Learned estimates of DFT results (not calculations):

Calculations on AlHf3N (Cmcm) with ML-DFT (r2SCAN) (remark: without LO-TO splitting) yield a highest-frequency Γ mode without LO–TO splitting of 541 cm^-1.

Calculations on single-layer MoTe2 contacted by Pt (110) with ML-r²SCAN+rVV10 with HSE06 band edges (remark: this method failed a lab check) yield an n-type Schottky barrier height of 0.8 eV.

Calculations on a neutral P vacancy defect in Au2TaP2 (P-3m1) (P-rich) with ML-DFT (r2SCAN) yield a ΔE_f of 1.4 eV.

With ML-DFT (r2SCAN), we obtain for Ca2MgSn8 (P4/mmm) a shear modulus G of 15 GPa.

With ML-hybrid DFT (HSE06), we obtain for N on the Se site in CuYCaTeSe2 (Cmcm) (remark: further charges may be stable) a trap level E_t − E_v (0/-) of 0.0 eV.

With ML-DFT (r2SCAN), we obtain for a-B40Ta13W47 (remark: a learned potential made the glass) a mass density of 15.4 g/cc.

Calculations on the (001) GaRuLa surface (P42mc) with ML-DFT (PBEsol) yield a surface energy γ of 0.6 J/m2.

With ML-r²SCAN+rVV10 with HSE06 band edges, we obtain for a Te-on-Mg antisite defect in ordered Mg0.75Zn0.25Te (I-42m) (in the growth that favours it most) (remark: further charges may be stable) a formation energy for E_F in the middle of the band gap of 1.6 eV.